Surrogate-model predictions

- CoGa(110) [Pm-3m]/germanium(110) [Fd-3m] junction: surrogate r²SCAN+rVV10 (remark: this method failed a lab check: work of separation) ideal work of separation 2.19 J m⁻²
- Ag2GeS3(100) [Cmc21]/magnesium iodide (0001) [P-3m1] junction: surrogate r²SCAN+rVV10 ideal work of separation 0.22 J m⁻²
- indium antimonide (110) [F-43m]/RbDyO2(10-11) [R-3m] junction: surrogate r²SCAN+rVV10 ideal work of separation 0.79 J m⁻²
- Fm-3m RbBr(100) on P-3m1 SrZn2P2(0001): surrogate r²SCAN+rVV10 ideal work of separation 0.37 J m⁻²